Machine-learning estimates for known or invented materials (not calculations):

We ran ML-r2SCAN+rVV10 on the (111) facet of titanium dioxide (TiO₂) [#225] and found that its ionization energy is 7.43 eV.
We ran ML-DFT (r2SCAN) on Y₄MgAu [#216] and found that its plasma frequency is 1.39 eV.
We ran ML-r2SCAN+rVV10 on glassy P₀.₄₁Hf₀.₃₆Sr₀.₂₃O₁.₉₇₅ (remark: a learned potential made the glass) and found that its density is 5.17 g/cm³.
When a dilute Ti solute in silver (Ag) [#194] is calculated with ML-DFT (r2SCAN), the heat of solution from its element is 0.63 eV.
We ran ML-r2SCAN+rVV10 on I4/mcm Co2B(101) on P63/mmc Ti2AlN(0001) (remark: this method failed a lab check) and found that its work of separation is 5.45 J/m².
When interstitial Ca (Caᵢ) diffusion in CaNi₂Fe(VO₄)₃ [#74] (ion charge: 2, path: the easiest) is calculated with ML-HSE06 on a learned potential's paths, the migration barrier is 0.33 eV.
When glassy Ti₀.₇₇Bi₀.₂₃O₁.₈₈₅ is calculated with ML-r2SCAN with HSE06's shift (remark: a learned potential made the glass; this method failed a lab check), the predicted Tauc gap is 3.73 eV.
When Ba₂AlAg₂PAu₄ [#107] is calculated with ML-DFT (r2SCAN), the predicted band gap is 0.00 eV.
When the La₀.₅Y₀.₅Sc₀.₇₅Lu₀.₂₅O₃–PbSnO₃ heterointerface on a (001) KNbO₃ substrate is calculated with an ML model of a dielectric-dependent hybrid with spin–orbit coupling (remark: this method failed a lab check), the electron barrier from the first layer into the second is -2.84 eV.
We ran ML-hybrid DFT (HSE06) on interstitial Sb in GaAl2Sb3 [P222] (remark: further charges may be stable) and found that its transition level above valence band (0/-1) is 0.74 eV.
When TiNbNi2 [P4/mmm] is calculated with ML-DFT (r2SCAN), the plasma frequency is 5.41 eV.
We ran an ML model of the study of adsorption in HSE06+D4 (starting from r2SCAN's structures) on Nb₄OsN₃(110) surface [#221] and found that its adsorption energy of CO by HSE06+D4 is -2.41 eV.